Neither calculated nor measured, every value below is a machine-learned model's estimate of what the named method would find. Some random noise has been added.

The ML-r2SCAN+rVV10 prediction for the relaxed separation work (lower of the values for leaving the impurity on the film or on the substrate) of an overlayer of TiAl(101) on AlF3(01-12) with F impurities at 3.5e14 cm⁻² at the buried interface (remark: this method failed a lab check: a work of adhesion's change between two substrates) is 0.86 J/m^2.
If ML-HSE06 is used for a complex of one vacancy and one Bi on adjoining lattice sites in diamond-cubic Ge with the Zr interstitial attached, the resulting interstitial trapping energy (energy before capture minus energy after, neutral charge states throughout) is about 2.6 eV.
Estimated interface segregation energy (referenced to the dopant inside the semiconductor, negative if the best interface site attracts it) for Sn substituting for Si where Gd3Si5 (AlB2 type with ordered vacancies) meets Si(110) (remark: an idealized interface) (ML-r2SCAN): -0.36 eV.
Here the work of separation for the Ag(111)/B-terminated W2B(001) stack with O at 0.85 monolayer coverage between the layers (remark: not checked against measurements) is given by ML-r2SCAN as 0.0 J/m^2.
For a single Te atom replacing Si at the interface of a-Al0.5Ca0.5O0.91N0.23 on Si3Ge(001) (remark: an idealized interface; a learned potential made the glass), ML-r2SCAN gives the segregation energy (final minus initial energy as the dopant leaves the semiconductor interior for the best interface site) as about -0.84 eV.
In the case of the ReSi/Si(111) interface with the N-on-Si substitution (remark: an idealized interface), the bulk-to-interface transfer energy (dopant energy at the best interface site minus that in the semiconductor) from ML-r2SCAN is -1.2 eV.
The predicted bulk-to-interface transfer energy (dopant energy at the best interface site minus that in the semiconductor) for the B-on-Si substitution at the interface between ZrIr3 (relaxed from COD 1523584) and SiGe(100) (remark: an idealized interface), using ML-r2SCAN, is -1.1 eV.
We report the ML-HSE06 binding energy of the complex (energy released on pairing) for neutral defects for the Ru–H complex (RuHf–HO) in ferroelectric orthorhombic HfO₂ as about 1.5 eV.
